Machine-learning estimates, not calculations

β-Ga2O3, Li_i-Na_i complex
functional: ML-estimated HSE
pairing energy for Fermi level at the conduction band minimum (energy released on pairing): -0.19 eV

hafnon (HfSiO4), Sn_Si-Y_Hf complex
functional: ML-estimated HSE
pairing energy for (Sn_Si-Y_Hf)⁰ formed from Sn_Si⁰ + Y_Hf⁰ (energy released on pairing): 0.2 eV

monoclinic HfO2, Fe_i-Fe_i complex
functional: surrogate HSE
pairing energy for (Fe_i-Fe_i)⁴⁺ formed from Fe_i²⁺ + Fe_i²⁺ (energy released on pairing): -0.4 eV

tetragonal ZrO2 (space group P42/nmc), interstitial vanadium diffusion, 3+ charge state
functional: ML-predicted HSE
migration barrier: 2.23 eV

α-quartz SiO2, Ca_Si-Cu_i complex
functional: ML-HSE
remark: shallow levels aren't counted
(1+/2+) defect level above the top of the valence band: 0.5 eV

monoclinic ordered Hf0.5Zr0.5O2 (space group Pc), C_O-Re_Zr complex, an ordered alloy
functional: ML-predicted HSE
remark: shallow levels aren't counted
(2−/1−) defect level below the bottom of the conduction band: 1.12 eV

4H-SiC (space group P63mc), As on Si's site next to Sb on C's site
functional: ML-predicted HSE
remark: shallow levels aren't counted
(0/2+) defect level above the top of the valence band: 2.76 eV

orthorhombic Si2N2O (space group Cmc21), interstitial vanadium diffusion, 1+ charge state
functional: ML-predicted HSE
migration barrier: 0.51 eV

GaN, Si_Ga-K_i complex
functional: ML-predicted HSE
pairing energy for neutral pair from neutral constituents (energy released on pairing): -0.46 eV

θ-Al2O3, In_Al-Li_Al complex
functional: estimated HSE
pairing energy for (In_Al-Li_Al)²⁻ formed from In_Al⁰ + Li_Al²⁻ (energy released on pairing): 0.05 eV

ZnSe, migration of the Be_Zn–v_Zn pair, 2- charge state
functional: ML-estimated r²SCAN
migration barrier: 1.46 eV

cubic C (space group Fd-3m), P_C-H_i complex
functional: estimated HSE
pairing energy for (P_C-H_i)¹⁺ formed from P_C¹⁺ + H_i⁰ (energy released on pairing): -0.22 eV

SnO (space group P4/nmm), Be migration by the interstitial mechanism, tetragonal, charge +2
functional: ML-r²SCAN
migration barrier: 0.72 eV

diamond cubic Si (space group Fd-3m), interstitial H next to interstitial Li
functional: surrogate HSE
pairing energy for neutral pair from neutral constituents (energy released on pairing): 1.59 eV

hexagonal GeO2, S_O-v_Ge complex
functional: estimated HSE
pairing energy for (S_O-v_Ge)⁰ formed from S_O⁰ + v_Ge⁰ (energy released on pairing): 4.75 eV

zinc-blende InP (space group F-43m), Ba on In's site next to Fe on In's site
functional: ML-HSE
pairing energy for (Ba_In-Fe_In)¹⁻ formed from Ba_In¹⁻ + Fe_In⁰ (energy released on pairing): 0.22 eV

ZnTe, Te_Zn-Cu_i complex
functional: ML-HSE
pairing energy for neutral pair from neutral constituents (energy released on pairing): 1.27 eV

wurtzite AlN (space group P63mc), Nb on Al's site next to interstitial N
functional: ML-HSE
remark: shallow levels aren't counted
(0/1+) defect level above the top of the valence band: 3.71 eV

2H-WS2, Na_W-O_S complex
functional: surrogate HSE
pairing energy for (Na_W-O_S)¹⁻ formed from Na_W¹⁻ + O_S⁰ (energy released on pairing): 1.09 eV

SnO2 (space group P42/mnm), N migration by the interstitial mechanism, rutile, charge -1
functional: estimated r²SCAN
migration barrier: 1.32 eV

garnet Y3Al5O12 (space group Ia-3d), interstitial molybdenum (Mo_i) diffusion, 3+ charge state
functional: estimated r²SCAN
migration barrier: 1.36 eV

cuprite Cu2O (space group Pn-3m), interstitial antimony (Sb_i) diffusion, 1+ charge state
functional: estimated r²SCAN
migration barrier: 0.59 eV

molybdenite (MoS2) (space group P63/mmc), Nb_Mo-Re_Mo complex
functional: ML-predicted HSE
pairing energy for Fermi level at the conduction band minimum (energy released on pairing): -0.07 eV

monoclinic InGaZnO4 (space group P2/m), Cd_In-Si_Ga complex, an ordered alloy
functional: estimated HSE
remark: shallow levels aren't counted
(0/1+) defect level above the top of the valence band: 0.34 eV